Estimates for ideal, clean interfaces

[estimated r2SCAN+rVV10] Pm-3m HfRu(110) on P21/m ZrSe3(001) (remark: this method failed a lab check: work of separation): interfacial work of separation = 2.04 J/m²
[estimated r2SCAN+rVV10] P63/mmc NbSe2(0001) on I4/mmm TiH2(101): interfacial work of separation = 1.18 J/m²
[estimated r2SCAN+rVV10] Sb₂Te₃ (0001)/Ho₂O₂Se (0001) stack: interfacial work of separation = 0.28 J/m²
[estimated r2SCAN+rVV10] InNbO₄ (010)/NaCl (100) stack: interfacial work of separation = 0.4 J/m²